ML estimates for materials that may not exist (not calculations)

[ML-r²SCAN] Ba₂PdInO₆ in P2₁/c: lowest plasma frequency ωp = 1.0 eV
[ML-r²SCAN] CsC₄O₃N₂H₄Br in P2₁/c: normal-incidence reflectance below the band gap = 0.058